According to ML-r²SCAN+rVV10, non-crystalline S16B12Sn22Te50 (remark: a learned potential made the glass) has a mass density of 5.14 g/cm^3.

According to ML-r²SCAN+rVV10 on a learned potential's paths, migration of the In interstitial in In31TiP32 (space group P-43m, cubic) (ion charge: 3, path: the easiest) has a diffusion barrier of 0.81 eV.

According to ML-r²SCAN+U, a (010)-oriented surface of MoTiSr2O6 (space group P21/c, monoclinic) (from the bulk band edges) has a valence band maximum below the vacuum level of 4.62 eV.

According to ML-DFT (r2SCAN), Ag3Fe2B (space group P21/m, monoclinic) has an elastic shear modulus of 40.3 GPa.

At the ML-DFT (r2SCAN) level, ZnAuPdBa (space group R3m, rhombohedral) shows a ħω_p of 4.62 eV.

According to ML-hybrid DFT (HSE06), PaCe2Cs2S6 (space group C2/c, monoclinic) has a high-frequency dielectric constant of 4.51.

At the ML-DFT (r2SCAN) level, a-Co68Y19Hf13 (remark: a learned potential made the glass) shows a mass density of 8.49 g/cm^3.

At the ML-r²SCAN+rVV10 level, the iron(110)/1L-HfS2 junction shows a work of separation without relaxation of 1.65 J/m^2.

According to ML-r²SCAN with HSE06's shift, non-crystalline Si0.63B0.37O1.275N0.36 (remark: a learned potential made the glass; this method failed a lab check) has a predicted E_Tauc of 5.70 eV.

According to ML-DFT (r2SCAN), a (0001)-oriented surface of Rh3MnCa2 (space group R-3m, rhombohedral) has an E_vac − EF of 2.51 eV.

At the ML-DFT (r2SCAN) level, AgCo6MgAs3 (space group P-6m2, hexagonal) shows a ΔEf of -0.04 eV/atom.

According to ML-r²SCAN+U, a neutral O-site vacancy in Ti10ScCuO22 (space group C2/m, monoclinic) (oxygen-rich environment) has a defect formation enthalpy ΔHf of 4.75 eV.

At the ML-DFT (r2SCAN) level, a titanium monosilicide gate electrode on hafnium oxide (remark: a learned potential made the glass) shows an ideal work of separation with unrelaxed surfaces of 2.34 J/m^2.

According to ML-HSE06+SOC, the gallium phosphide/In0.1875Al0.8125As0.625P0.375 heterojunction (substrate: GaAs(110)) (remark: this method failed a lab check) has a conduction band step from GaP to In0.1875Al0.8125As0.625P0.375 of -0.03 eV.

At the ML model of the study of a defect (r²SCAN, against HSE06's band edges) level, the Cl interstitial in Si2BAs (space group I-42d, tetragonal) (remark: further charges may be stable) shows a defect formation energy at mid-gap under the most favorable growth conditions of 5.00 eV.

At the ML-r²SCAN+rVV10 level, lead iodide (0001)/bismuth telluride (0001) (remark: this method failed a lab check) shows a work of separation W_sep of 0.20 J/m^2.